Estimates, from a fitted model

For each compound: ML-estimated atomic volume [Å³]; ML-estimated hardness [GPa]; ML-estimated polycrystalline bulk modulus [GPa]; ML-estimated θ_D [kelvins]
RbEr2Cu3O5 is 15.55, 4.53, 99, 310
Y0.1B1.9O3 is 10.07, 10.9, 62, 620
LiEr2Si4Pt2 is 16.93, 6.4, 127, 310
C2/m Cu0.05As0.57P1.33Te2.9 is 28.7, 1.58, 24.9, 160
Al4Co2Pr5 is 23.2, 4.15, 61, 240
PrBaS2 is 27.3, 2.70, 62, 260
Ti3CN is 11.77, 14.9, 208, 610
CaFeGe is 19.83, 4.96, 69, 320
BiSe2O10 is 15.44, 2.54, 22.8, 220
La2Li0.3Cu0.7O4 is 13.58, 7.2, 123, 390
Sr2.2Ba0.8MgSi2O8 is 13.06, 6.4, 108, 490
Zr2BaBr10 is 33.2, 0.92, 12.8, 130
CoSBr7 is 31.3, 0.80, 10.1, 120
CoH4C4O6 is 11.23, 2.54, 20.6, 330
K2Pb(SeO4)2 is 15.34, 1.46, 40.0, 260
La2B5Pt4H7O14 is 11.19, 5.1, 76, 310
OsAs1.99P0.01 is 16.70, 10.1, 171, 420
NiH5C2O4Cl is 10.21, 2.00, 24.2, 370
Cs6SbTeB2Cl5 is 37.2, 1.00, 14.1, 130
Cs3SbSe4 is 40.2, 0.75, 13.7, 110
H5InNO5V is 9.81, 2.31, 45.8, 360
AuTeBr7 is 33.8, 0.58, 10.1, 100
Sn0.75Ge0.25Te is 30.8, 0.81, 34.0, 180
Ta6KS8I3 is 23.6, 4.05, 42.9, 190
CoCeAg is 19.26, 3.07, 79, 190
WIP8 is 21.1, 5.4, 41.7, 290
CsP3Cd3O11 is 13.99, 4.55, 71, 360
C14H18Cl2GeI4O2 is 14.38, 1.18, 9.2, 180
GdNaH2Se2O9 is 12.98, 2.48, 50, 320
RhNiHo4 is 23.5, 3.09, 66, 180
Sc0.03Ga0.97N is 11.64, 15.6, 193, 610
SrRb2O12 is 17.40, 1.52, 22.4, 210